Estimated by a model fitted to DFT

disilicon dinitride oxide (Cmc2_1, no. 36), Fe–Mn complex (Fe(i)–Mn(i))
functional: ML-estimated hybrid DFT (HSE06)
remark: shallow levels aren't counted
transition level above valence band (0/-1): 5.51 eV

silicon, C–P complex (C(Si)–P(Si))
functional: ML-estimated hybrid DFT (HSE06)
binding energy (positive if they attract) (between neutral defects): -0.09 eV

molybdenite (molybdenum disulfide) (P6_3/mmc, no. 194), F–Si complex (F(S)–Si(Mo))
functional: ML-estimated hybrid DFT (HSE06)
binding energy (positive if they attract) (F_S(+1) + Si_Mo(-1) → F_S–Si_Mo(0)): 1.19 eV

zirconium silicate (I4_1/amd, no. 141), C–W complex (C(Zr)–W(Zr))
functional: surrogate hybrid DFT (HSE06)
remark: shallow levels aren't counted
transition level above valence band (0/-1): 4.43 eV

zinc-blende GaP (F-43m), interstitial F next to interstitial P
functional: ML-estimated hybrid DFT (HSE06)
remark: shallow levels aren't counted
transition level above valence band (+2/+1): 0.13 eV

monoclinic HfO2 (P21/c), As on Hf's site next to Ta on Hf's site
functional: ML-estimated hybrid DFT (HSE06)
binding energy (positive if they attract) (As_Hf(-3) + Ta_Hf(0) → As_Hf–Ta_Hf(-3)): 0.36 eV

gallium nitride, La–vacancy complex (La(Ga)–V(N))
functional: estimated hybrid DFT (HSE06)
binding energy (positive if they attract) (La_Ga(0) + v_N(-1) → La_Ga–v_N(-1)): 1.39 eV

alpha-quartz silica (P3_221, no. 154), defect pair of a substitutional S impurity at the O site and vanadium in an interstitial position
functional: ML-hybrid DFT (HSE06)
binding energy (positive if they attract) (Fermi level at the valence band's top): -1.29 eV

zinc-blende SiGe (F-43m, no. 216), B–Ni complex (B(Ge)–Ni(i)), modeled as an ordered alloy
functional: ML-hybrid DFT (HSE06)
binding energy (positive if they attract) (B_Ge(-1) + Ni_i(+1) + h⁺ → B_Ge–Ni_i(+1)): 0.51 eV

cubic diamond (carbon), Se–Sn complex (Se(C)–Sn(C))
functional: ML-estimated hybrid DFT (HSE06)
remark: shallow levels aren't counted
transition level above valence band (0/-1): 5.27 eV

cubic Sc2O3 (Ia-3), N on O's site next to interstitial Co
functional: surrogate hybrid DFT (HSE06)
remark: shallow levels aren't counted
transition level above valence band (+1/0): 3.34 eV

germanium, Se–Zr complex (Se(Ge)–Zr(Ge))
functional: ML-predicted hybrid DFT (HSE06)
binding energy (positive if they attract) (Se_Ge(+2) + Zr_Ge(0) + 2 e⁻ → Se_Ge–Zr_Ge(0)): 0.62 eV

h-BN (P63/mmc), C on N's site next to interstitial Cr
functional: ML-estimated hybrid DFT (HSE06)
binding energy (positive if they attract) (C_N(-1) + Cr_i(+1) → C_N–Cr_i(0)): 2.15 eV

HfZrO4 (Pc), Cu on Zr's site next to La on Zr's site, an ordered alloy
functional: ML-estimated hybrid DFT (HSE06)
binding energy (positive if they attract) (Cu_Zr(-1) + La_Zr(-1) → Cu_Zr–La_Zr(-2)): 0.51 eV

ceria (CeO2) (Fm-3m), Ge on Ce's site next to interstitial Cl
functional: ML-hybrid DFT (HSE06)
binding energy (positive if they attract) (Ge_Ce(0) + Cl_i(+1) → Ge_Ce–Cl_i(+1)): 0.91 eV

α-quartz germanium dioxide, H hopping between interstitial positions, q = -1
functional: estimated hybrid DFT (HSE06)
migration barrier: 0.63 eV

alpha-SnO (P4/nmm), Cd on Sn's site next to interstitial Fe
functional: ML-predicted hybrid DFT (HSE06)
binding energy (positive if they attract) (Fermi level at the conduction band's bottom): 1.4 eV

monoclinic ZrO2 (P21/c), Hf on Zr's site next to In on Zr's site
functional: ML-estimated hybrid DFT (HSE06)
binding energy (positive if they attract) (Hf_Zr(0) + In_Zr(0) → Hf_Zr–In_Zr(0)): -0.02 eV

CaF2 (Fm-3m), Zr migration by the vacancy mechanism, fluorite-type, on Ca's site, paired with a vacancy of Ca, charge 0
functional: estimated DFT (r2SCAN)
migration barrier: 2.95 eV

2H-tungsten disulfide, N–Ni complex (N(S)–Ni(i))
functional: ML-predicted hybrid DFT (HSE06)
binding energy (positive if they attract) (between neutral defects): 1.35 eV

β-Si3N4 (P63/m), Re on Si's site next to a vacancy of N
functional: ML-predicted hybrid DFT (HSE06)
binding energy (positive if they attract) (Re_Si(+1) + v_N(0) → Re_Si–v_N(+1)): 2.12 eV

4H-silicon carbide, Mg–Mo complex (Mg(Si)–Mo(Si))
functional: surrogate hybrid DFT (HSE06)
binding energy (positive if they attract) (Mg_Si(-1) + Mo_Si(+2) → Mg_Si–Mo_Si(+1)): 1.23 eV

magnesium oxide, Ga–Zr complex (Ga(Mg)–Zr(Mg))
functional: ML-predicted hybrid DFT (HSE06)
binding energy (positive if they attract) (Ga_Mg(-1) + Zr_Mg(0) → Ga_Mg–Zr_Mg(-1)): 0.58 eV

aluminum nitride, Mn hopping between interstitial positions, q = +2
functional: ML-DFT (r2SCAN)
migration barrier: 1.82 eV

monoclinic gallium oxide, C–Li complex (C(Ga)–Li(i))
functional: estimated hybrid DFT (HSE06)
binding energy (positive if they attract) (between neutral defects): 0.92 eV

rhombohedral perovskite lanthanum aluminate, Al–Cu complex (Al(O)–Cu(i))
functional: ML-hybrid DFT (HSE06)
remark: shallow levels aren't counted
transition level below conduction band (+1/0): 1.96 eV

rutile titanium dioxide, Fe hopping between interstitial positions, q = +1
functional: ML-DFT (r2SCAN)
migration barrier: 0.74 eV

A-type lanthanum oxide, Be–C complex (Be(La)–C(O))
functional: ML-predicted hybrid DFT (HSE06)
remark: shallow levels aren't counted
transition level above valence band (+1/-1): 3.53 eV

theta-alumina, I–Si complex (I(O)–Si(O))
functional: surrogate hybrid DFT (HSE06)
binding energy (positive if they attract) (I_O(+1) + Si_O(0) → I_O–Si_O(+1)): 0.99 eV

InGaZnO4 (P2/m), Fe on In's site next to Sb on In's site, an ordered alloy
functional: ML-predicted hybrid DFT (HSE06)
binding energy (positive if they attract) (Fermi level at the conduction band's bottom): 0.77 eV

hafnium silicate (I4_1/amd, no. 141), Nb–K complex (Nb(Si)–K(i))
functional: ML-predicted hybrid DFT (HSE06)
remark: shallow levels aren't counted
transition level above valence band (+2/+1): 4.21 eV

cubic indium oxide, Sr–Be complex (Sr(In)–Be(i))
functional: estimated hybrid DFT (HSE06)
binding energy (positive if they attract) (Sr_In(-1) + Be_i(+2) → Sr_In–Be_i(+1)): 1.12 eV